Surrogate-model predictions

* Sr(001)/Ti-ended CaTiO₃(010) interface: ML-predicted r2SCAN+rVV10 (remark: this method failed a lab check: a work of adhesion's change between two substrates) work of separation 1.7 J/m²
* LaRh₂(110) (Fd3̄m) grown on Nb₃Ge(110) (Pm3̄n): ML-predicted r2SCAN+rVV10 work of separation 5.3 J/m²
* TaB₂(0001) (P6/mmm) grown on CaWO₄(101) (I4₁/a): ML-predicted r2SCAN+rVV10 (remark: this method failed a lab check: work of separation) work of separation 0.9 J/m²
* P-3m1 La2O3(0001) on Fm-3m BaF2(111): ML-predicted r2SCAN+rVV10 work of separation 0.5 J/m²
* ZrGeTe₄(010) (Cmc2₁) grown on BaSrTi₂O₆(100) (I4mm) [perovskite (110)]: ML-predicted r2SCAN+rVV10 work of separation 0.3 J/m²
* Ga(010)/KCl(001) interface: ML-predicted r2SCAN+rVV10 (remark: this method failed a lab check: a work of adhesion's change between two substrates) work of separation 0.3 J/m²
* Ti₈C₅(0001) (R3̄m) grown on Sn(101) (I4₁/amd): ML-predicted r2SCAN+rVV10 work of separation 3.2 J/m²
* Ti(101̄1) (P6₃/mmc) grown on ZrW₂(110) (Fd3̄m): ML-predicted r2SCAN+rVV10 work of separation 5.1 J/m²
* Sr(111)/O-ended PdCoO₂(0001) interface: ML-predicted r2SCAN+rVV10 (remark: this method has passed no lab check, and failed one on pairs that react) work of separation 4.7 J/m²
* Rb₂Se₃(010) (Cmc2₁) grown on BaO(100) (Fm3̄m): ML-predicted r2SCAN+rVV10 work of separation 0.4 J/m²
* Fd-3m ZnAl2O4(111) on I-42m Cu2CdSnS4(103): ML-predicted r2SCAN+rVV10 work of separation 1.9 J/m²
* HoHg(110) (Pm3̄m) grown on Ti(0001) (P6₃/mmc): ML-predicted r2SCAN+rVV10 work of separation 3 J/m²
* NdZn(100) (Pm3̄m) grown on HfO₂(101) (P4₂/nmc): ML-predicted r2SCAN+rVV10 (remark: this method failed a lab check: work of separation) work of separation 1.5 J/m²
* LaMg₂(110) (Fd3̄m) grown on RbMnF₃(100) (Pm3̄m): ML-predicted r2SCAN+rVV10 (remark: this method failed a lab check: work of separation) work of separation 2 J/m²
* Zr₅Al₃C(0001) (P6₃/mcm) grown on YCu₅(0001) (P6/mmm): ML-predicted r2SCAN+rVV10 work of separation 3.4 J/m²
* Pt₃Si(110) (C2/m) grown on MgAg(111) (Pm3̄m): ML-predicted r2SCAN+rVV10 work of separation 3 J/m²
* Co(101̄0) (P6₃/mmc) grown on Ba₂PdF₆(100) (Cmce): ML-predicted r2SCAN+rVV10 (remark: this method failed a lab check: work of separation) work of separation 0.9 J/m²
* Fm-3m ScS(100) on R-3m KSmS2(10-14): ML-predicted r2SCAN+rVV10 (remark: this method failed a lab check: work of separation) work of separation 0.5 J/m²
* NbSe₂(0001) (P6₃/mmc) grown on SnSe(111) (Cmcm): ML-predicted r2SCAN+rVV10 (remark: this method failed a lab check: work of separation) work of separation 0.4 J/m²
* Nb₄N₅(001) (I4/m) grown on PtS(101) (P4₂/mmc): ML-predicted r2SCAN+rVV10 (remark: this method failed a lab check: work of separation) work of separation 1.7 J/m²
* Fm-3m Pt(110) on P63/mmc CaIn2P2(0001): ML-predicted r2SCAN+rVV10 (remark: this method failed a lab check: work of separation) work of separation 3.2 J/m²
* Sr₃Sn₂O₇(100) (Cmcm) grown on LiAlSi(100) (F4̄3m): ML-predicted r2SCAN+rVV10 work of separation 2.1 J/m²
* P2/c Lu2WO6(101) on P2/c YTaO4(001): ML-predicted r2SCAN+rVV10 work of separation 2.3 J/m²
* TaAs₂(201̄) (C2/m) grown on Pt₂Te₃(0001) (R3̄m): ML-predicted r2SCAN+rVV10 work of separation 0.6 J/m²
* Fd-3m LaPt2(111) on I4/mcm Mo5Si3(110): ML-predicted r2SCAN+rVV10 work of separation 3.1 J/m²
* Im-3m Li(110) on P63mc AlN(11-20): ML-predicted r2SCAN+rVV10 (remark: this method failed a lab check: work of separation) work of separation 1.4 J/m²
* Immm Nb3B4(001) on Pna21 MgSiN2(010): ML-predicted r2SCAN+rVV10 (remark: this method failed a lab check: work of separation) work of separation 2.5 J/m²
* ZrGe(010) (Pnma) grown on PdSi(101) (Pnma): ML-predicted r2SCAN+rVV10 work of separation 2.4 J/m²
* HfB₁₂(111) (Fm3̄m) grown on FeSn(0001) (P6/mmm): ML-predicted r2SCAN+rVV10 work of separation 5.2 J/m²
* Ta₂C(0001) (P3̄m1) grown on SrAs(101̄0) (P6̄2m): ML-predicted r2SCAN+rVV10 (remark: this method failed a lab check: work of separation) work of separation 2.5 J/m²
* RuAl(100) (Pm3̄m) grown on TaIr₃(100) (Pm3̄m): ML-predicted r2SCAN+rVV10 work of separation 6.3 J/m²
* NbPd₃(001) (I4/mmm) grown on MgTiO₃(101̄4) (R3̄): ML-predicted r2SCAN+rVV10 (remark: this method failed a lab check: work of separation) work of separation 1.8 J/m²